# ML estimates for materials that may not exist (not simulated directly)

formula & symmetry & case & theory & remark & result \\
\hline
a-Si0.66Ta0.34O1.92N0.17 & - & - & ML-DFT (r2SCAN) & a learned potential made the glass & predicted E_g (with band tails) 3.14 eV \\
CsRb2In6 & I4/mmm & - & ML-DFT (r2SCAN) & - & shear modulus G 10.0 GPa \\
pentavanadium trisilicide/diamond(100) contact & - & - & ML-r2SCAN with HSE06 band edges & this method failed a lab check & electron Schottky barrier 3.97 eV \\
orthorhombic Ge2TiO6 & Pbcn & (010) face & ML-DFT (r2SCAN) & - & surface energy γ 1.24 J/m2 \\
hexagonal Mg7Zr17N25 & P63mc & (20-21) face & ML-DFT (r2SCAN) & - & surface energy γ 1.98 J/m2 \\
cubic rubidium hydride (100)/cubic lanthanum aluminate (110) interface & - & - & ML-r2SCAN+rVV10 & this method failed a lab check & ideal work of separation (W_sep) 0.52 J/m2 \\
orthorhombic Sr3Rh4Ge4 & Immm & - & ML-DFT (r2SCAN) & - & compression modulus 93 GPa \\
triclinic TaAlAsWO9 & P-1 & - & ML-r2SCAN+U & - & shear modulus G 113 GPa \\
orthorhombic NaZn2Sr3Ag2Po2Te6 & Cmm2 & - & ML-r2SCAN+rVV10 & - & ΔE_f -0.98 eV per atom \\
Ge2MoO6 & P21/c & - & ML-r2SCAN+U & - & compression modulus 225 GPa \\
VMnN & P-62m & - & ML-DFT (r2SCAN) & - & compression modulus 189 GPa \\
tetragonal Pd2Bi & I4/mmm & - & ML-DFT (r2SCAN) & - & plasma energy 6.29 eV \\